Neural-network predictions for possibly hypothetical materials (not first-principles results)

- (111̄)-oriented triclinic YTa₂BrO₉ surface [P1̄]: ML-r2SCAN ionization energy 7.33 eV
- monoclinic Cd₂V₂O₇ [C2/c]: ML-r2SCAN isotopically pure average lattice thermal conductivity at room temperature (r2SCAN, BTE) 1.55 W/mK
- (101̄)-oriented monoclinic W₂Te₃ surface [P2₁/m]: ML-r2SCAN work function 4.53 eV
- monoclinic ordered Sr₂.₅Ca₂.₅Cu₄ [C2/m]: ML-r2SCAN predicted band gap 0.00 eV